# Approximate values from a learned model for known or invented materials (not calculations)

[ML-r2SCAN] Ti3Al3NiGe6Ir (space group C2, No. 5): resistivity at 300 K = 57 μΩ cm